Within ML-r²SCAN+rVV10, Pd₂SnTe₂ (P2₁/m) is found to have a lowest plasma frequency ωp of 2.7 eV.